Compound, Space group, Case, Functional, Result
SrPdCuCr2, P4/nmm, -, ML-r2SCAN, transverse sound speed 2.27 km/s
orthorhombic Ca2Ge, -, (100)-oriented surface, ML-r2SCAN, tensile surface stress averaged over directions 0.81 N/m